Machine-learning estimates, not calculations

We ran ML-r²SCAN+rVV10 on C2/c ZrMo2O8(20-1) on P21/m PbTi3O7(001) and found that its work of separation is 1.33 J/m².